Approximate values: calculated results with some random noise added.

Evaluating the energy relative to the main interface site (in place of Si, in the second atomic layer of Si) for Pb substituting for Ge or Si at the Si0.75Ge0.25/Si(001) heterointerface (1.69×10¹⁴/cm²) (remark: the alloy is an ordered stand-in) with approximate HSE06 gives about 0.08 eV.
For bismuth occupying germanium or silicon sites at the interface of silicon grown on (001)-oriented Si0.75Ge0.25 (1.66×10¹⁴/cm²) (remark: the alloy is an ordered stand-in), the approximate HSE06 energy relative to the main interface site (in place of Ge, in the third atomic layer of Si0.75Ge0.25) is 0.0 eV.
For selenium substituted for arsenic or phosphorus at the interface between In0.5Ga0.5P and the GaAs(001) substrate (1.56×10¹⁴/cm²), the energy relative to the main interface site (in place of As, in the seventh atomic layer of GaAs) expected from approximate r2SCAN is about 0.14 eV.
For the energy relative to the main interface site (in place of Si, in the second atomic layer of Si) of C substituting for Ge or Si at the Si0.5Ge0.5/Si(110) heterointerface (1.19×10¹⁴/cm²) (remark: the alloy is an ordered stand-in), approximate HSE06 yields 0.05 eV.
At the approximate r2SCAN level, the energy relative to the main interface site (in place of Si, in the interior of Si) for sulfur occupying germanium or silicon sites at the interface of silicon grown on (001)-oriented Si0.75Ge0.25 (1.66×10¹⁴/cm²) (remark: the alloy is an ordered stand-in) is 0.1 eV.
Within the approximate r2SCAN approximation, the energy relative to the main interface site (in place of Ge, in the first atomic layer of Ge) for Tl in place of Ge at the interface of GaAs on Ge(001) (1.55×10¹⁴ per cm²) takes the value about 0.0 eV.
Note on the Ge/Si0.25Ge0.75(001) heterojunction with an interfacial Ge or Si atom replaced by Bi (1.59×10¹⁴/cm²) (remark: the alloy is an ordered stand-in): energy relative to the main interface site (in place of Ge, in the third atomic layer of Si0.25Ge0.75) with approximate r2SCAN is about 0.03 eV.
We report the approximate HSE06 energy relative to the main interface site (as an interstitial, in the interface) for Na as an interstitial at the interface of Ge on Si0.25Ge0.75(001) (1.59×10¹⁴ per cm²) (remark: the alloy is an ordered stand-in) as 0.00 eV.
